{"formula": "iridium(111) on top of tellurium dioxide (101) (paratellurite structure)", "xc": "ML-r2SCAN+rVV10", "remark": "this method failed a lab check", "interfacial cleavage energy [J/m²]": 1.07}